Machine-learning estimates, not calculations

- orthorhombic HfO2 (hafnium oxide) [No. 29], pair made of Se on the O site and Te on the O site (Se_{O}–Te_{O}): ML-predicted HSE Eb for (Se_{O}–Te_{O})^{4+} from Se_{O}^{2+} + Te_{O}^{2+} (energy released on pairing) 0.85 eV
- rutile germanium dioxide [No. 136], pair made of Mo on the Ge site and interstitial Mn (Mo_{Ge}–Mn_{i}): ML-HSE (remark: shallow levels aren't counted) (1+/0) thermodynamic transition level below the conduction band edge 0.48 eV
- bulk 2H-molybdenum disulfide, interstitial Al (Al_{i}) diffusion, q = +3: ML-predicted r²SCAN migration barrier 1.23 eV
- ceria (CeO2), pair made of interstitial Cl and interstitial Cr (Cl_{i}–Cr_{i}): ML-estimated HSE Eb for Fermi energy at mid-gap (energy released on pairing) 0.08 eV
- corundum (alumina), pair made of B on the Al site and Ge on the Al site (B_{Al}–Ge_{Al}): ML-predicted HSE Eb for (B_{Al}–Ge_{Al})^{5-} from B_{Al}^{2-} + Ge_{Al}^{3-} (energy released on pairing) 0.17 eV
- 4H-silicon carbide, pair made of O on the C site and Ta on the Si site (O_{C}–Ta_{Si}): surrogate HSE Eb for (O_{C}–Ta_{Si})^{3+} from O_{C}^{2+} + Ta_{Si}^{1+} (energy released on pairing) -0.52 eV
- CaF2 [Fm-3m], Y on Ca's site next to interstitial O: estimated HSE Eb for (Y_{Ca}–O_{i})^{1-} from Y_{Ca}^{1+} + O_{i}^{2-} (energy released on pairing) 1.45 eV
- rhombohedral lanthanum aluminate, interstitial Au (Au_{i}) diffusion, q = +1: ML-r²SCAN migration barrier 1.21 eV
- diamond-cubic carbon, interstitial Ru (Ru_{i}) diffusion, q = +1: ML-HSE migration barrier 2.11 eV
- beta-gallium oxide [No. 12], pair made of Ba on the Ga site and the O self-interstitial (Ba_{Ga}–O_{i}): surrogate HSE (remark: shallow levels aren't counted) (0/1-) thermodynamic transition level above the valence band edge 2.04 eV
- α-quartz silica [No. 154], pair made of Cu on the Si site and Mg on the Si site (Cu_{Si}–Mg_{Si}): surrogate HSE (remark: shallow levels aren't counted) (4-/5-) thermodynamic transition level above the valence band edge 6.04 eV
- zincblende gallium arsenide, interstitial Fe (Fe_{i}) diffusion, q = 0: surrogate r²SCAN migration barrier 0.56 eV
- tetragonal rutile tin dioxide, pair made of Ag on the Sn site and interstitial Li (Ag_{Sn}–Li_{i}): ML-HSE (remark: shallow levels aren't counted) (1-/2-) thermodynamic transition level below the conduction band edge 1.42 eV
- hafnon (hafnium silicate), pair made of Ti on the Hf site and W on the Hf site (Ti_{Hf}–W_{Hf}): surrogate HSE Eb for (Ti_{Hf}–W_{Hf})^{1-} from Ti_{Hf}^{1-} + W_{Hf}^{0} (energy released on pairing) 0.09 eV
- diamond cubic Si [Fd-3m], interstitial H next to interstitial Mn: ML-predicted HSE (remark: shallow levels aren't counted) (1+/0) thermodynamic transition level below the conduction band edge 0.47 eV
- hexagonal gallium nitride, pair made of P on the N site and Y on the Ga site (P_{N}–Y_{Ga}): ML-predicted HSE Eb for neutral pair from neutral constituents (energy released on pairing) -0.44 eV
- c-indium oxide, pair made of P on the In site and Ti on the In site (P_{In}–Ti_{In}): ML-estimated HSE Eb for (P_{In}–Ti_{In})^{1+} from P_{In}^{0} + Ti_{In}^{1+} (energy released on pairing) 0.37 eV
- zincblende zinc telluride, interstitial Zr (Zr_{i}) diffusion, q = +2: ML-r²SCAN migration barrier 1.45 eV
- monoclinic ordered Hf0.5Zr0.5O2 [No. 7], pair made of Sc on the Hf site and W on the Hf site (Sc_{Hf}–W_{Hf}), an ordered alloy: ML-estimated HSE Eb for (Sc_{Hf}–W_{Hf})^{4-} from Sc_{Hf}^{1-} + W_{Hf}^{3-} (energy released on pairing) -0.29 eV
- monoclinic InGaZnO4 (IGZO) [No. 10], pair made of antisite Ga on the Zn sublattice and P on the In site (Ga_{Zn}–P_{In}), an ordered alloy: ML-predicted HSE Eb for Fermi energy at mid-gap (energy released on pairing) -0.46 eV
- wurtzite zinc oxide, interstitial N (N_{i}) diffusion, q = +3: surrogate r²SCAN migration barrier 1.33 eV
- CuAu-I ordered In0.5Ga0.5As, pair made of C on the In site and W on the Ga site (C_{In}–W_{Ga}), an ordered alloy: ML-estimated HSE Eb for (C_{In}–W_{Ga})^{2+} from C_{In}^{1+} + W_{Ga}^{1+} (energy released on pairing) -0.04 eV
- cubic MgO (magnesium oxide) [No. 225], pair made of Ga on the Mg site and interstitial Cr (Ga_{Mg}–Cr_{i}): surrogate HSE (remark: shallow levels aren't counted) (3+/2+) thermodynamic transition level above the valence band edge 2.68 eV
- zincblende Si0.5Ge0.5, pair made of Be on the Si site and N on the Si site (Be_{Si}–N_{Si}), an ordered alloy: ML-HSE (remark: shallow levels aren't counted) (1-/2-) thermodynamic transition level above the valence band edge 0.96 eV